{"formula": "Sc5SiTe4", "sg": "R-3m", "xc": "ML-r2SCAN+rVV10", "plasma frequency [eV]": 3.00}
{"formula": "MnIn2GaCo2O8", "sg": "P-1", "case": "(1-11) surface, from the bulk band edges", "xc": "ML-r2SCAN", "valence band maximum below the vacuum level [eV]": 5.25}